tetragonal CsBrCl3 (I4/mmm), at a temperature of 300 K / ML-r2SCAN+rVV10 / coherences' conductivity κ_C as a percentage of total lattice thermal conductivity 18.5
tetragonal IrGaO4 (I41md), at a temperature of 300 K / ML-DFT (r2SCAN) / coherences' conductivity κ_C as a percentage of total lattice thermal conductivity 1.1
triclinic Sr4Sc2NiAs2CO15 (P-1), at a temperature of 300 K / ML-r2SCAN+U / coherences' conductivity κ_C as a percentage of total lattice thermal conductivity 26.3
cubic Ra2MnZrO6 (Fm-3m), at a temperature of 300 K / ML-r2SCAN+U / coherences' conductivity κ_C as a percentage of total lattice thermal conductivity 3.8
trigonal CdTiTeO6 (P-31c), at a temperature of 300 K / ML-DFT (r2SCAN) / coherences' conductivity κ_C as a percentage of total lattice thermal conductivity 6.2
orthorhombic KCuS (Pnma), at a temperature of 300 K / ML-r2SCAN+rVV10 / coherences' conductivity κ_C as a percentage of total lattice thermal conductivity 8.8
monoclinic ordered SiSe0.5Te1.5 (Cm), at a temperature of 300 K / ML-r2SCAN+rVV10 / coherences' conductivity κ_C as a percentage of total lattice thermal conductivity 3.5
rhombohedral NiSiO3 (R3c), at a temperature of 300 K / ML-r2SCAN+U / coherences' conductivity κ_C as a percentage of total lattice thermal conductivity 1.8
Li10Ti2FeNiGe4P6 (R3m), at 300 K / ML-DFT (r2SCAN) / coherences' conductivity κ_C as a percentage of total lattice thermal conductivity 10.5
trigonal Y6FeGe2S14 (P3), at a temperature of 300 K / ML-DFT (r2SCAN) / coherences' conductivity κ_C as a percentage of total lattice thermal conductivity 30.0
monoclinic Ca3V2Ga8B4O26 (C2/m), at a temperature of 300 K / ML-DFT (r2SCAN) / coherences' conductivity κ_C as a percentage of total lattice thermal conductivity 28.6
monoclinic TmTaO4 (C2/c), at a temperature of 300 K / ML-DFT (r2SCAN) / coherences' conductivity κ_C as a percentage of total lattice thermal conductivity 6.7
Ge2SeS3 (Cm), at 300 K / ML-r2SCAN+rVV10 / coherences' conductivity κ_C as a percentage of total lattice thermal conductivity 2.6
orthorhombic Ge2ON2 (Imm2), at a temperature of 300 K / ML-DFT (r2SCAN) / coherences' conductivity κ_C as a percentage of total lattice thermal conductivity 0.0
MgSnOTe (Pnma), at 300 K / ML-r2SCAN+rVV10 / coherences' conductivity κ_C as a percentage of total lattice thermal conductivity 13.5
orthorhombic CaLa2Se4 (Pnma), at a temperature of 300 K / ML-r2SCAN+rVV10 / coherences' conductivity κ_C as a percentage of total lattice thermal conductivity 11.9
NaAgUSe3 (P3m1), at 300 K / ML-r2SCAN+rVV10 / coherences' conductivity κ_C as a percentage of total lattice thermal conductivity 12.2
monoclinic ordered Hg0.5Cd0.5Se (Cm), at a temperature of 300 K / ML-r2SCAN+rVV10 / coherences' conductivity κ_C as a percentage of total lattice thermal conductivity 19.1
orthorhombic Ca2VP3Au4O18 (C2221), at a temperature of 300 K / ML-r2SCAN+U / coherences' conductivity κ_C as a percentage of total lattice thermal conductivity 19.0
rhombohedral SrNiCr2O8 (R-3), at a temperature of 300 K / ML-DFT (r2SCAN) / coherences' conductivity κ_C as a percentage of total lattice thermal conductivity 21.6
tetragonal TlIn3Ga4Sb8 (P42/m), at a temperature of 300 K / ML-r2SCAN+rVV10 / coherences' conductivity κ_C as a percentage of total lattice thermal conductivity 5.9
tetragonal YLu(NbO4)2 (I-4m2), at a temperature of 300 K / ML-DFT (r2SCAN) / coherences' conductivity κ_C as a percentage of total lattice thermal conductivity 13.0
orthorhombic LaScO3 (Pnma), at a temperature of 300 K / ML-r2SCAN+U / coherences' conductivity κ_C as a percentage of total lattice thermal conductivity 9.9
orthorhombic ordered Ca0.2Sr0.8S (Immm), at a temperature of 300 K / ML-r2SCAN+rVV10 / coherences' conductivity κ_C as a percentage of total lattice thermal conductivity 2.5
tetragonal ZnCdGe2N4 (I-4), at a temperature of 300 K / ML-DFT (r2SCAN) / coherences' conductivity κ_C as a percentage of total lattice thermal conductivity 0.5
monoclinic NbPdAsO6 (Cc), at a temperature of 300 K / ML-r2SCAN+U / coherences' conductivity κ_C as a percentage of total lattice thermal conductivity 5.8
orthorhombic PbCu3Hf2O8Cl2 (Ibam), at a temperature of 300 K / ML-DFT (r2SCAN) / coherences' conductivity κ_C as a percentage of total lattice thermal conductivity 16.8
monoclinic K2Zn3(SeO3)4 (C2/c), at a temperature of 300 K / ML-DFT (r2SCAN) / coherences' conductivity κ_C as a percentage of total lattice thermal conductivity 48.1
monoclinic Ca2MnZrO6 (P21/c), at a temperature of 300 K / ML-r2SCAN+U / coherences' conductivity κ_C as a percentage of total lattice thermal conductivity 10.3
orthorhombic Y2ZrS5 (Pnma), at a temperature of 300 K / ML-DFT (r2SCAN) / coherences' conductivity κ_C as a percentage of total lattice thermal conductivity 9.7
CaSnSeO5 (Pbca), at 300 K / ML-DFT (r2SCAN) / coherences' conductivity κ_C as a percentage of total lattice thermal conductivity 28.3
Sr6MgHf(BO3)6 (R-3), at 300 K / ML-DFT (r2SCAN) / coherences' conductivity κ_C as a percentage of total lattice thermal conductivity 23.6